triclinic Lu20Pa3HfZrAl15C32 [P1], (011) surface by ML-RPBE => RPBE-calculated oxygen adsorption energy ΔE_O* -1.8 eV
triclinic Ta2MoN5 [P-1], (101) surface by ML-RPBE => RPBE-calculated hydrogen adsorption energy ΔE_H* -0.6 eV
Mn15Ge4 [I-43d], (110) surface by ML-RPBE => *OH adsorption energy ΔE from RPBE -1.0 eV
orthorhombic LiMnP [Pbam], (041) surface by ML-BEEF-vdW, on RPBE's structures => O adsorption energy (BEEF-vdW) -0.4 eV
tetragonal CoMnGaSe4 [P4122], (210) surface by ML-r2SCAN meta-GGA => adsorption energy E_ads of H at the r2SCAN level -0.1 eV
monoclinic SrCa3As4O14 [C2], (021) surface by ML-RPBE => *H2O adsorption energy ΔE from RPBE -0.9 eV
triclinic Ba5Li5Tb5Te9Se6 [P-1], (010) surface by an ML model of the study of adsorption in HSE06+D4 (starting from r2SCAN's structures) => ΔE_ads(CO) at the HSE06-D4 level -0.6 eV
orthorhombic GaSiAs [Imm2], (010) surface by an ML model of the study of adsorption in HSE06+D4 (starting from r2SCAN's structures) => ΔE_O* (HSE06+D4) 1.1 eV
orthorhombic Mn3Se [Cmcm], (112) surface by an ML model of the study of adsorption in HSE06 (starting from r2SCAN's structures) => OH adsorption energy (HSE06) -0.7 eV
SrIn [Cmcm], (010) surface by ML-RPBE => *CH3 adsorption energy ΔE from RPBE 0.8 eV
InNi2Pt3 [Cmmm], (010) surface by ML-RPBE => RPBE-calculated oxygen adsorption energy ΔE_O* 1.4 eV
La3Y3Zr2Se4N4 [Cmmm], (010) surface by an ML model of the study of adsorption in HSE06 (starting from r2SCAN's structures) => hybrid-DFT (HSE06) adsorption energy for *H -0.4 eV